ZrCd6Al(01-13) surface (space group P-3m1) | ML-GGA-PBEsol | surface energy: 0.8 J/m2
Cs4FeRuO6(11-2) surface (space group C2) | ML-r2SCAN+U | surface energy: 0.3 J/m2